Machine-learning estimates, not calculations

Formula	Symmetry	Case	Theory	Result
alpha-aluminum(III) oxide	-	Be–Na defect pair (Be_Al–Na_i)	surrogate HSE06 hybrid DFT	binding energy (positive if they attract) (Be_Al(+1) + Na_i(+1) → Be_Al–Na_i(+2)) 0.22 eV
4H-carborundum	P63mc	Ca–I defect pair (Ca_Si–I_Si)	estimated HSE06 hybrid DFT	binding energy (positive if they attract) (Fermi level at mid-gap) 1.81 eV
quartz (silicon(IV) oxide)	P3221	C–Cd defect pair (C_O–Cd_Si)	surrogate HSE06 hybrid DFT	binding energy (positive if they attract) (C_O(0) + Cd_Si(-2) → C_O–Cd_Si(-2)) 0.08 eV